Au₃GaAl₂Se₆ (No. 5), point defect Ga_Au, in the growth that favours it most by ML-r²SCAN with HSE06 band edges (remark: further charges may be stable) => formation energy with Fermi level at valence band top (charge 0) 1.46 eV
Mg3Zr11 (Immm) by ML-r2SCAN meta-GGA => resistivity times mean free path 26.6 ×10⁻¹⁶ Ω m²
Ag₃ZrSe₄ (No. 121) by ML-r2SCAN meta-GGA => elastic constant (C13) 42 GPa
hafnium(0001) on Ti-terminated 312 MAX-type titanium aluminum carbide 312 (0001) by ML-r²SCAN+rVV10 => spacing 2.67 Å
MnLa₂S₄O₁₆ (No. 14) by ML-r²SCAN+U => Poisson ratio 0.304
In0.6875Ga0.3125P/GaAs on InP(001) by ML-HSE06+SOC => predicted first layer's gap 1.34 eV
Cd2MgS3 (Imm2) by ML-r2SCAN meta-GGA => longitudinal sound speed 4.68 km/s
PdPt₂Cu (No. 166) by ML-r2SCAN meta-GGA => highest plasma frequency 7.63 eV